# Predictions of a model fitted to DFT for known or invented materials

With ML-r²SCAN+rVV10, we obtain for Zr$_{2}$VGaSe$_{7}$ (C2/m, #12) a reflectance at the dip of 27.6 %.